{"compound": "LiMn2", "space_group": "#139", "method": "ML-r2SCAN", "shear modulus [GPa]": 32.3}
{"compound": "C8H8N2O4S2", "space_group": "#14", "method": "ML-r²SCAN+rVV10", "mean electron effective mass [electron masses]": 4.3}
{"compound": "interface of β-AlGaO3 with β-Al1.5In0.5O3 (substrate: β-Ga2O3(010))", "method": "an ML model of a dielectric-dependent hybrid+SOC", "remark": "this method failed a lab check", "electron barrier from the first layer into the second [eV]": -0.29}
{"compound": "YPd5C4", "space_group": "#12", "system": "(201) surface", "method": "ML-r2SCAN", "work function [eV]": 4.17}
{"compound": "monoclinic Ba3P14(011)/rhombohedral RbSmO2(10-14) junction", "method": "ML-r²SCAN+rVV10 with HSE06 band edges", "remark": "4f levels left out", "valence offset (film less substrate) [eV]": 0.27}
{"compound": "Rb2U3Te4O18", "space_group": "#2", "method": "ML-r2SCAN", "shear modulus [GPa]": 22.2}
{"compound": "CsRb3Pr3NdO8", "space_group": "R-3m", "system": "at 300 K", "method": "ML-r2SCAN", "isotopically pure lattice thermal conductivity [W/(m K)]": 3.3}
{"compound": "metallic silver", "space_group": "#225", "system": "Cu in dilute solid solution", "method": "ML-r2SCAN", "heat of solution from its element [eV]": 0.42}
{"compound": "Zr2LaZn6", "space_group": "P6/mmm", "method": "ML-r2SCAN", "shear modulus [GPa]": 56}
{"compound": "amorphous SiO2/HfO2 with an oxide layer of Pt, at 3.6×10¹⁴ cations/cm²", "method": "ML-r2SCAN", "remark": "a learned potential made the glass; this method failed a lab check; the HfO2 is largely crystalline", "threshold shift [V]": -0.382}
{"compound": "LiNb7O12", "space_group": "#14", "system": "oxygen interstitial migration, path: the easiest", "method": "ML-r²SCAN on a learned potential's paths", "migration barrier [eV]": 0.85}
{"compound": "Mo3SClF23", "space_group": "P1", "system": "F migration by the interstitial mechanism, charge: 2, path: the easiest", "method": "ML-r²SCAN on a learned potential's paths", "migration barrier [eV]": 0.48}
{"compound": "amorphous SiO2/HfO2 with an oxide layer of 75% Dy and 25% Ti", "method": "ML-r2SCAN", "remark": "a learned potential made the glass; this method failed a lab check; the HfO2 is largely crystalline", "threshold shift [V]": -0.279}
{"compound": "TiAl/CdZnTe2(001) stack", "method": "ML-r2SCAN", "interface energy [J/m²]": 0.58}
{"compound": "NiB/6H-SiC(000-1) stack", "method": "ML-r2SCAN", "interface energy [J/m²]": 1.45}
{"compound": "Na14Sr3Sb4O20", "space_group": "#2", "system": "(01-1) surface", "method": "ML-r2SCAN", "surface energy [J/m²]": 0.69}
{"compound": "CoTaO3", "space_group": "Pbca", "method": "ML-r2SCAN", "predicted band gap [eV]": 0.44}
{"compound": "U2ZrN3", "space_group": "#164", "system": "(11-20) surface", "method": "an ML model of the study of adsorption in HSE06 (starting from r²SCAN's structures)", "adsorption energy of H by HSE06 [eV]": -0.67}
{"compound": "TiNbIn2O4", "space_group": "R-3m", "method": "ML-r²SCAN+U", "remark": "without LO-TO splitting", "highest zone-center phonon frequency [cm⁻¹]": 641}
{"compound": "amorphous Si41Y33Sr18B8 oxide", "method": "ML-r²SCAN+rVV10", "remark": "a learned potential made the glass", "Young's modulus [GPa]": 78}
{"compound": "RbGaSi2Se6", "space_group": "P-31c", "method": "ML-r²SCAN and r²SCAN+rVV10", "electronic permittivity": 5.80}
{"compound": "Hf2Si on InAlP2(001)", "method": "ML-r²SCAN with HSE06 band edges", "remark": "this method failed a lab check", "electron barrier [eV]": 1.00}
{"compound": "(SrO)0.539(TiO2)0.394(Al2O3)0.036(SiO2)0.031 glass", "method": "ML-r²SCAN+rVV10", "remark": "a learned potential made the glass", "density [g/cm³]": 4.08}
{"compound": "amorphous SiO2/HfO2 with an oxide layer of 50% Ta and 50% V", "method": "ML-r2SCAN", "remark": "a learned potential made the glass; this method failed a lab check; the HfO2 is largely crystalline", "threshold shift [V]": -0.288}